Estimates for ideal, clean interfaces

Task: estimate the ML-r2SCAN+rVV10 result for a TaO2(101)/YZn(110) stack.
Answer: separation work 2.12 J/m2

Task: estimate the ML-r2SCAN+rVV10 result for a Co2Al9(101)/CuSbS2(001) stack (remark: this method failed a lab check: work of separation).
Answer: separation work 1.66 J/m2

Task: estimate the ML-r2SCAN+rVV10 result for a HoRh(110)/CoSi2(110) stack.
Answer: separation work 3.37 J/m2

Q: What does ML-r2SCAN+rVV10 give for a Ta2Se(001)/Ag2ZnSnS4(001) stack (remark: this method failed a lab check: work of separation)?
A: The separation work is 0.45 J/m2.

Q: What does ML-r2SCAN+rVV10 give for I4/mcm Co2B(101) on P21/m TaS3(10-1)?
A: The separation work is 1.49 J/m2.

Q: What does ML-r2SCAN+rVV10 give for a MoP(10-11)/WSi2(101) stack?
A: The separation work is 3.84 J/m2.

Q: What does ML-r2SCAN+rVV10 give for a Bi(0001)/Fe(100) stack?
A: The separation work is 1.75 J/m2.

Q: What does ML-r2SCAN+rVV10 give for a Zn(0001)/HfN(001) stack (remark: this method has passed no lab check, and failed one on pairs that react)?
A: The ideal work of separation (W_sep) is 1.9 J/m2.

Q: What does ML-r2SCAN+rVV10 give for a NdB6(111)/Pt2Ge(11-21) stack?
A: The separation work is 2.29 J/m2.

Task: estimate the ML-r2SCAN+rVV10 result for P6/mmm YSi2(10-11) on C2/c BiVO4(010) (remark: this method failed a lab check: work of separation).
Answer: separation work 1.24 J/m2

Task: estimate the ML-r2SCAN+rVV10 result for P-31c Ti3O(10-10) on P63mc CdBr2(0001) [4H polytype] (remark: this method failed a lab check: work of separation).
Answer: separation work 1.16 J/m2

Q: What does ML-r2SCAN+rVV10 give for a monoclinic MoO2(010)/CaPtF6(01-12) stack (remark: this method failed a lab check: work of separation)?
A: The separation work is 0.87 J/m2.

Task: estimate the ML-r2SCAN+rVV10 result for a Mo(110)/WSi2(001) stack (remark: this method has passed no lab check, and failed one on pairs that react).
Answer: ideal work of separation (W_sep) 4.69 J/m2

Q: What does ML-r2SCAN+rVV10 give for a KYS2(10-14)/As2Se3(010) stack?
A: The separation work is 0.38 J/m2.

Task: estimate the ML-r2SCAN+rVV10 result for an Ag2F(10-10)/IrO2(100) stack.
Answer: separation work 1.31 J/m2

Q: What does ML-r2SCAN+rVV10 give for a ZrB2(0001)/HfS2(0001) stack (remark: this method failed a lab check: work of separation)?
A: The separation work is 2.19 J/m2.